These calculated values have been blurred a little, so none is exact

monoclinic HfO2 (P21/c), nearest-neighbor pair of a vacant O site and an In_Hf substitution by approximate HSE06 => transition level for +1/-1 relative to the VBM 3.03 eV
h-BN (P63/mmc), Be on B's site next to a vacancy of N by approximate HSE06 => transition level above valence band (+2/0) -0.04 eV
diamond cubic Si, interstitial O beside substitutional Sb on the Si sublattice by approximate HSE06 => reaction energy gain for Sb_Si(+1) + O_i(0) → Sb_Si–O_i(+1) -0.17 eV